Estimates for ideal, clean interfaces

ruthenium dioxide (110)/scandium disilicate (010) interface by ML-predicted r²SCAN+rVV10 (remark: this method failed a lab check: work of separation) => work of separation 0.96 J/m²
zinc selenide (110)/bismuth oxybromide (001) interface by ML-predicted r²SCAN+rVV10 => work of separation 0.23 J/m²